Within ML-DFT (r2SCAN), Ba5Rh2Sb (I4/mcm) is found to have a predicted E$_{g}$ of 0.00 eV.
Within ML-r2SCAN+rVV10, LuBiS3 (R3c) is found to have a predicted E$_{g}$ of 2.12 eV.
Within ML-r2SCAN+rVV10, U$_{2}$InCs$_{3}$S$_{9}$ (No. 164) is found to have a predicted E$_{g}$ of 0.65 eV.
Within ML-DFT (r2SCAN), GaCrTaC (No. 164) is found to have a predicted E$_{g}$ of 0.00 eV.